Estimated by a model fitted to DFT

surrogate HSE06 run on HfO2 (Pca21), Si substituting for Hf beside C in place of one Hf atom finished: pair binding energy at total charge 0 = 1.23 eV
ML-estimated HSE06 run on β-SiC, S substituting for Si directly beside a single Pd atom replacing C (remark: shallow levels aren't counted) finished: transition level above valence band (+1/0) = 1.02 eV